Estimates, from a fitted model

# ML-estimated band gap [eV]
Lu0.6Tb0.4PO4: 8.2
holmium indium oxide (HoInO3): 3.7
Sb3GaTl4Se11: 1.2
GdZn5Sn2As4P3: 0.67
La5Pb6.33S6.96N0.04O4: 1.4
Ge0.2Te0.32Pb0.8S0.68: 0.79
ZnGaAsO (R3m): 1.6
Hg3AsSe3.6S0.4Br: 2.1